formula, symmetry, theory, mean interband ε2 from 800 to 2500 nm
Pb2GaAs, Cm, ML-r²SCAN, 26